Estimates, from a fitted model

Br9Er2Rb3    ML-estimated ionisation energy    6.94 electron volts
Y₂.₁₂Ca₁.₈₈Bi₃    ML-estimated ionisation energy    4.21 electron volts